Machine-learning estimates, not calculations

a rhombohedral InBO<sub>3</sub>(10-11)/orthorhombic Ca<sub>3</sub>VN<sub>3</sub>(100) stack was studied in ML-predicted r2SCAN+rVV10, where its separation work equals 2.14 J/m². Within ML-predicted r2SCAN+rVV10, P63/mmc Co(0001) on P-3m1 BaMg2As2(10-11) (remark: this method failed a lab check: work of separation) is found to have a separation work of 1.34 J/m². Pt(001) in contact with Ni<sub>2</sub>B(101) was studied in ML-predicted r2SCAN+rVV10 (remark: this method has passed no lab check, and failed one on pairs that react), where its ideal work of separation (W<sub>sep</sub>) equals 4.34 J/m². Within ML-predicted r2SCAN+rVV10, an orthorhombic Pd<sub>3</sub>Te<sub>2</sub>(010)/tetragonal Si<sub>3</sub>Ge(112) [diamond structure (110)] stack (remark: this method failed a lab check: work of separation) is found to have a separation work of 1.88 J/m².